Estimated by a model fitted to DFT

| formula | symmetry | case | method | remark | result |
|---|---|---|---|---|---|
| rhombohedral LaAlO3 | R-3c | P on the Al sublattice as a nearest neighbour of the Ta-on-Al substitution | ML-predicted HSE06 | shallow levels aren't counted | transition level above valence band (+4/+2) 4.02 eV |
| GaSb-I | - | complex of a vacancy on the gallium site and an extra, interstitial cobalt atom | ML-predicted HSE06 | - | energy lowering upon pairing, v_Ga(-3) + Co_i(+1) → v_Ga–Co_i(-2) 1.13 eV |
| zinc-blende InP | - | W on In's site next to interstitial O | ML-predicted HSE06 | shallow levels aren't counted | ε(+1/0) − E_V 1.27 eV |
| Cu2O | Pn-3m | mobile interstitial Pd [0], cuprite | estimated r2SCAN | - | migration energy 0.61 eV |
| hexagonal BN | - | single Y atom replacing B with the B_N substitutional defect as its nearest neighbour | ML-HSE06 | - | defect-pair binding energy for B_N(0) + Y_B(0) → B_N–Y_B(0) 0.98 eV |
| β-Ga2O3 | C2/m | Sc atom occupying a Ga site beside Lu in place of one Ga atom | ML-HSE06 | - | fixed-charge binding energy (q = 0) 0.05 eV |
| 4H-SiC | - | first-neighbour pair formed by an extra H atom between lattice sites and an interstitial Cu atom | ML-HSE06 | - | binding energy of the pair in charge state 0 1.19 eV |
| wurtzite BeO | - | Ta(i)(+5) | ML-estimated r2SCAN | - | rate-limiting migration barrier 3.41 eV |